# Estimates from a network trained on simulations for known or invented materials

Calculations on a-Si₀.₃₇Nb₀.₂₆Al₀.₂₄Zr₀.₁₃O₂.₀₁ with ML-r2SCAN with HSE06's shift (remark: a learned potential made the glass; this method failed a lab check) yield a predicted Tauc optical gap of 4.62 eV.
Calculations on amorphous Ge18As4Se63Te15 with ML-r2SCAN with HSE06's shift (remark: a learned potential made the glass; this method failed a lab check) yield a predicted Tauc optical gap of 1.40 eV.